Learned estimates of DFT results for materials that may not exist (not simulated directly)

formula & space group & method & surface energy per unit area [J/m2] \\
\hline
(1 0 2) monoclinic ScDySb$_{2}$Se$_{6}$ surface & P2$_{1}$/c, No. 14 & ML-r2SCAN & 0.31 \\